{"compound": "LiF4", "space_group": "Fdd2", "method": "ML-DFT (r2SCAN)", "CBM effective mass [m₀]": 5.9}